Estimated by a model fitted to DFT

{"formula": "monoclinic HfO2", "sg": "P21/c", "case": "substitutional cadmium on the hafnium sublattice next to interstitial lithium", "xc": "surrogate HSE06", "binding energy (positive if they attract) (Fermi level at the conduction band's bottom) [eV]": 0.5}
{"formula": "4H-SiC", "sg": "P63mc", "case": "N on Si's site next to interstitial F", "xc": "surrogate HSE06", "neutral-state association energy [eV]": 3.54}